Ge–a-Ge0.6Al0.4O1.8 interface | ML-r²SCAN with hybrid band edges, after melting in r²SCAN (remark: this method failed a lab check) | electron barrier: 1.77 eV
tetragonal Ba3Sr3Ni4O10 (barium strontium nickel oxide) (P4mm, No. 99) | ML-r²SCAN+U | predicted band gap: 0.98 eV
YAg2ScSe4 (P2/m), (114) surface | ML-r2SCAN | ionization potential: 5.35 eV
monoclinic Fr3Ce3Hf2P4Se18 (Cc, No. 9) | ML-r²SCAN+rVV10 | predicted band gap: 0.87 eV
stack with a mixed oxide of silver (50%) and bismuth (50%) between amorphous SiO2 and amorphous HfO2 | ML-r2SCAN (remark: a learned potential made the glass; this method failed a lab check; the HfO2 is largely crystalline) | threshold shift: -0.879 V
hexagonal intermetallic CaNiRh (P63/m, No. 176) | ML-r²SCAN+D4 | shear modulus: 43.7 GPa
Sc4AlAg4Sn4Rh3 (P-42m) | ML-r2SCAN | plasma frequency: 3.82 eV
triclinic Mg2TiNbO5N (P-1, No. 2) | ML-r2SCAN | static permittivity: 20.4
tetragonal Ag2CaSiTe4 (I-42m, No. 121) | ML-r²SCAN+rVV10 | bulk modulus: 39.9 GPa
orthorhombic HfTi2O2 (hafnium titanium oxide) (Cmmm, No. 65), (041)-oriented surface | ML-r2SCAN | surface energy: 1.80 J/m²
AgNbO3/AgTa0.5Nb0.5O3 interface (substrate: AgNbO3(001)) | an ML model of a dielectric-dependent hybrid + SOC (remark: this method failed a lab check) | hole barrier from the first layer into the second: 0.13 eV
tetragonal Rb2Be6O7 (rubidium beryllium oxide) (P42/mnm, No. 136) | ML-r2SCAN | mean electron mass: 0.55 electron masses
hexagonal Sr3Al2N4 (strontium aluminum nitride) (P63/mmc, No. 194), N-site O (O_N) | an ML model of the study of a defect (r²SCAN, against HSE06's band edges) (remark: further charges may be stable) | defect's formation energy in mid-gap, under the growth that favours it: 0.12 eV
monoclinic NaLaI4 (sodium lanthanum iodide) (C2/m, No. 12), (001)-oriented surface | ML-r²SCAN+rVV10 | ionization potential: 6.65 eV
monoclinic HfSbO3(AsO4) (P21, No. 4) | ML-r²SCAN+rVV10 | energy of formation: -2.15 eV per atom
orthorhombic SeO(OBa) (Pmn21, No. 31), (010)-oriented surface | ML-r²SCAN+U | ionization potential: 4.84 eV
amorphous Ta67Si20Y8Sc5 oxynitride with 40% N | ML-r2SCAN (remark: a learned potential made the glass) | formation energy: -2.18 eV/atom
R-3m GeSb2Te4(0001) on P63mc BeO(10-10) | ML-r²SCAN+rVV10 with HSE06 band edges | valence offset (film less substrate): 3.84 eV
BaZrO3(110)/PdS(001) | ML-r²SCAN+rVV10 with HSE06 band edges | valence offset (film less substrate): -1.87 eV
ZnO(0001) contacted by ZrGe | ML-r²SCAN with HSE06 band edges (remark: this method failed a lab check) | electron barrier: -0.77 eV
orthorhombic intermetallic Pd2Au2In3 (Cmmm, No. 65), In and Au on each other's sites, charge: 0 | ML-r2SCAN | energy to exchange two nearby atoms: 0.54 eV
triclinic CaBi6V4O20 (calcium bismuth vanadium oxide) (P-1, No. 2), Ca-site La (La_Ca) | ML-r²SCAN with HSE06 band edges (remark: further charges may be stable) | transition level above valence band (+1/0): 3.10 eV
monoclinic Mg5HgS6 (magnesium mercury sulfide) (C2/m, No. 12), (111)-oriented surface, from the bulk band edges | ML-r2SCAN | ionization potential: 5.49 eV
monoclinic dysprosium oxychloride (P21/c, No. 14) | ML-r²SCAN+rVV10 | mean lattice thermal conductivity with one isotope of each element at 300 K by the Boltzmann equation in r2SCAN: 5.1 W/(m K)